These calculated values have been blurred a little, so none is exact

ferroelectric orthorhombic HfO$_2$, La on the Hf site; approximate HSE06; (-1/0) thermodynamic transition level above the valence band edge 0.51 eV